1. MgSc₂TeN (space group P4/mmm): ML-r²SCAN predicted energy gap 0.00 eV